Estimates for ideal, clean interfaces

## Pm-3m HfRu(100) on Pnma LaBO3(101)
ML-predicted r2SCAN+rVV10 results
remark: this method failed a lab check: work of separation
work of separation: 1.37 J/m^2

## TaSb2(001) (C2/m) deposited on SrUO4(01-12) (R-3m)
ML-predicted r2SCAN+rVV10 results
remark: this method failed a lab check: work of separation
work of separation: 2.53 J/m^2

## RhSi(110) (P2_13) deposited on TaNi3(001) (Pmmn)
ML-predicted r2SCAN+rVV10 results
work of separation: 3.77 J/m^2

## CuAu(110) (P4/mmm) deposited on YIr2(111) (Fd-3m)
ML-predicted r2SCAN+rVV10 results
work of separation: 3.08 J/m^2

## Ti5Si3(10-10) (P6_3/mcm) deposited on YPt2(100) (Fd-3m)
ML-predicted r2SCAN+rVV10 results
work of separation: 3.58 J/m^2

## film of Ga(010) on B-terminated TiB2(0001)
ML-predicted r2SCAN+rVV10 results
remark: this method has passed no lab check, and failed one on pairs that react
work of separation: 3.02 J/m^2

## NbN(10-11) (P-6m2) deposited on SrGa4(101) (I4/mmm)
ML-predicted r2SCAN+rVV10 results
work of separation: 2.66 J/m^2

## P-3m1 SnS2(0001) on P41212 SiO2(101)
ML-predicted r2SCAN+rVV10 results
work of separation: 0.9 J/m^2

## Au(111) (Fm-3m) deposited on CsS(010) (Immm)
ML-predicted r2SCAN+rVV10 results
remark: this method failed a lab check: work of separation
work of separation: 0.66 J/m^2

## FePt(101) (P4/mmm) deposited on HoRh(111) (Pm-3m)
ML-predicted r2SCAN+rVV10 results
work of separation: 3.37 J/m^2

## R-3 ZnTiO3(0001) on R-3m SmSI(0001)
ML-predicted r2SCAN+rVV10 results
work of separation: 0.29 J/m^2

## ErMg(110) (Pm-3m) deposited on Ni3Sn4(100) (C2/m)
ML-predicted r2SCAN+rVV10 results
work of separation: 3.03 J/m^2